Machine-learning estimates, not calculations

Calculations on ruthenium(0001)/C49-structured hafnium disilicide (101) with estimated r2SCAN+rVV10 (remark: this method has passed no lab check, and failed one on pairs that react) yield a work of interfacial separation per unit area of 4.3 J/m^2.